Estimated by a model fitted to DFT

crystal & case & method & remark & result \\
\hline
theta-Al2O3 & nearest-neighbour configuration of substitutional Fe on the Al site and the Fe_Al substitutional defect & ML-estimated HSE06 & shallow levels aren't counted & +2/+1 charge-state transition energy above the VBM 0.24 eV \\
m-HfO2 & nearest-neighbour pair of an extra N atom between lattice sites and one As atom in place of a host O atom & ML-predicted HSE06 & shallow levels aren't counted & thermodynamic charge transition level (+7/+6) from the valence band 0.68 eV \\